Neither calculated nor measured, every value below is a machine-learned model's estimate of what the named method would find. Some random noise has been added.

Question: For the Ir(111)/V-terminated VB2(0001) interface with 5.6 atoms/nm² of carbon (remark: this method has passed no lab check, and failed one on pairs that react), what is the interfacial work of separation in estimated r2SCAN+rVV10? Answer: about 4.9 J/m2.
Here the relaxed film-substrate work of separation for the Au(111)/SnO2(110) boundary decorated with oxygen at 0.42 monolayer coverage (remark: this method failed a lab check: a work of adhesion's change between two substrates) is given by estimated r2SCAN+rVV10 as 1.5 J/m2.
Modelling Co(0001) on Ta3N5(011) with boron at an areal density of 4.5 nm^-2 trapped beneath the film (remark: not checked against measurements) with estimated DFT-r2SCAN, one finds that the relaxed work of separation is about 2.4 J/m2.
Using estimated DFT-r2SCAN, we find that the impurity-modified work of separation for K(110) bonded to TiC(110) with nitrogen at a dose of 5.0e14 cm^-2 in between (remark: not checked against measurements) is 1.2 J/m2.
Estimated DFT-r2SCAN | NiAl(110) in contact with WSi2(001) across an interface containing nitrogen impurities at 6.1e14 cm⁻² (remark: not checked against measurements) | relaxed interfacial work of separation | 1.88 J/m2
Estimated r2SCAN+rVV10 interfacial work of separation for RuSi(110) covered first with 7.2 atoms/nm² of fluorine and then with Os(0001) (remark: this method has passed no lab check, and failed one on pairs that react): 0.9 J/m2.
If you need the relaxed work of separation (impurity left on the energetically preferred surface) for Pb(111) on tungsten carbide-structured TaN(10-10) with 13.6 atoms of chromium per square nanometre where the two meet (remark: not checked against measurements), estimated DFT-r2SCAN gives 2.3 J/m2.
[estimated DFT-r2SCAN] The relaxed work of separation (impurity left on the energetically preferred surface) for the Mo(110)/Sr-terminated SrHfO3(010) interface after the addition of 1.5 fluorine atoms per square nanometre (remark: not checked against measurements) is about 0.8 J/m2.
In estimated r2SCAN+rVV10, the work of adhesion (energy per area to part the interface into relaxed surfaces, leaving the impurity where the energy is lower) associated with an overlayer of NiAl(110) on Ti-terminated TiB2(0001) with magnesium at a coverage of 0.19 ML at the buried interface (remark: this method has passed no lab check, and failed one on pairs that react) is 1.9 J/m2.
Q: What is the estimated r2SCAN+rVV10 impurity-modified work of separation for Al-terminated Ti2AlC(0001) coated with NiAl(110), with 4.5e14 atoms/cm² of carbon at the boundary (remark: this method has passed no lab check, and failed one on pairs that react)? A: 2.57 J/m2.
With the estimated DFT-r2SCAN functional, the work of separation (relaxed separated slabs minus the joined interface, per unit area, with the impurity on its preferred side) for an overlayer of Na(110) on B-terminated TiB2(0001) with 4.2 nitrogen atoms per square nanometre at the buried interface (remark: not checked against measurements) works out to 2.0 J/m2.
The estimated r2SCAN+rVV10 film-substrate work of separation (including relaxation, with the impurity remaining on the surface where it is more stable) for LiTaO3(10-10) covered first with boron at an areal density of 2.8 nm^-2 and then with Au(001) (remark: this method failed a lab check: a work of adhesion's change between two substrates) is 1.23 J/m2.
For an interface holding hydrogen impurities at 1.3e15 cm⁻² between Mo(110) and Y2O3(110) (remark: not checked against measurements), the estimated DFT-r2SCAN relaxed work of separation (cost per unit area of detaching the film, with the impurity on the more favourable face) is 0.55 J/m2.
The estimated r2SCAN+rVV10 value of the relaxed work of separation (impurity left on the energetically preferred surface) for CuPd(110)/MgF2(101) with fluorine at a coverage of 1/2 ML between film and substrate (remark: this method failed a lab check: a work of adhesion's change between two substrates) is 1.06 J/m2.
Turning to the Pb(001)-on-LaB6(111) interface carrying manganese at 1.58 monolayer coverage (remark: not checked against measurements), the estimated DFT-r2SCAN relaxed film-substrate work of separation amounts to 2.04 J/m2.
The relaxed separation work (lower of the values for leaving the impurity on the film or on the substrate) obtained with estimated DFT-r2SCAN for a layer of Cu3Au(111) on a substrate of MgO(001) with 3.0 atoms of sulfur per square nanometre sandwiched between them (remark: not checked against measurements) is about 0.1 J/m2.
